Estimated by a model fitted to DFT

We ran ML-estimated r2SCAN+rVV10 on Fe3O4 (100) on FeAs2 (101) (remark: this method failed a lab check: work of separation) and found that its work of separation is 1.8 J/m².